Os(0001)/wolframite-type MgWO₄(1̄11)
functional: ML-r2SCAN+rVV10 with HSE06 band edges
φBn: 1.14 eV

tetragonal BAsO₄(100) contacted by orthorhombic NiSi(011)
functional: ML-r2SCAN+rVV10 with HSE06 band edges
remark: this method failed a lab check
φBn: 1.39 eV

YZn/AlSb(001) metal-semiconductor junction
functional: ML-DFT-r2SCAN
interfacial energy: -0.51 J/m2

PbLi₂BaCs₂Se₄ (C2/m)
functional: ML-r2SCAN+rVV10
hole effective mass: 1.77 m₀

RuNi₃Fe₄La₈ (I4/mmm)
functional: ML-DFT-r2SCAN
modulus of rigidity (G): 17.5 GPa

Pt₃WRu₂ (Pmc2₁)
functional: ML-DFT-r2SCAN
bare plasma frequency ωpl: 3.93 eV

(Ge,Ga)Ox-inserted amorphous SiO₂/HfO₂ (inserted cations: 75% Ge, 25% Ga)
functional: ML-DFT-r2SCAN
remark: a learned potential made the glass; this method failed a lab check; the HfO2 is largely crystalline
ΔVT: -0.006 V

As₃P₃Pd₂O₁₈ (P4₂/m), at 300 K
functional: ML-DFT-r2SCAN
kL (no isotope scattering): 9.9 W/(m K)

C14H15BrN2O (P-1)
functional: ML-DFT-HSE06
predicted band-gap energy: 3.84 eV

Fe₅₇Ti₄₃ metallic glass (at.%)
functional: ML-DFT-r2SCAN
remark: a learned potential made the glass
volumetric mass density: 6.17 g/cm^3

P-3m1 Ge2As2Te5(0001) on Pm-3m CoAl(110)
functional: ML-r2SCAN+rVV10
remark: this method failed a lab check
work of separation W_sep: 1.42 J/m2

Zr₃ScSb₂ (I4mm)
functional: ML-r2SCAN, quasi-harmonic to first order
average linear CTE at 300 K (r2SCAN): 9.0 10⁻⁶/K

AcBiCu2O2Se2 (P4mm), Sb on Bi's site
functional: ML-DFT-HSE06
remark: further charges may be stable
charge-state transition level (0/-) referenced to the VBM: 0.93 eV

1T-TaSe₂ contact to single-layer BiOCl
functional: ML-r2SCAN+rVV10 with HSE06 band edges
remark: this method failed a lab check
φBn: 0.37 eV

(101̄0)-oriented PtZn₃Sc₃Er surface (P6₃/mmc)
functional: ML-RPBE
DFT-RPBE adsorption energy E_ads of H: -0.84 eV

V₅Si₃/GaAs(110) metal-semiconductor junction
functional: ML-DFT-r2SCAN
interfacial energy: 1.57 J/m2

Al₉PdCa (P6₃/mmc)
functional: ML-DFT-r2SCAN
predicted band-gap energy: 0.00 eV

sodium trimetaphosphate (NaPO₃)
functional: ML-DFT-r2SCAN
hole effective mass: 6.6 m₀

Mg(0001)/TaN-terminated TaN(0001) (ε-TaN type)
functional: ML-r2SCAN+rVV10
remark: this method failed a lab check
work of separation W_sep: 2.54 J/m2

Mg₁₂K₇As₁₁ (R3̄m)
functional: ML-r2SCAN+rVV10
modulus of rigidity (G): 23.8 GPa

SrS (Fm3̄m), Cl-for-S substitution
functional: ML-r2SCAN+rVV10 with HSE06 band edges
remark: further charges may be stable
charge-state transition level (+/0) referenced to the VBM: 3.42 eV

Ca₃Cs₃SiGe₂Te₉ (P1)
functional: ML-r2SCAN+rVV10
hole effective mass: 3.9 m₀

GaZn₂CsSe₄ (I4̄2m)
functional: ML-DFT-HSE06
electronic dielectric constant: 5.43

ScLaSe₂ (R3̄m)
functional: ML-DFT-r2SCAN
bare plasma frequency ωpl: 5.09 eV